Predictions of a model fitted to DFT for materials that may not exist (not simulated directly):

Within ML-r²SCAN+rVV10 with HSE06 band edges, a P6$_{3}$/mmc AuSn(10$\bar{1}$1) contact on P6$_{3}$/mmc AgAlO$_{2}$(10$\bar{1}$0) (remark: this method failed a lab check) is found to have a Schottky barrier Φ$_{n}$ of 0.76 eV.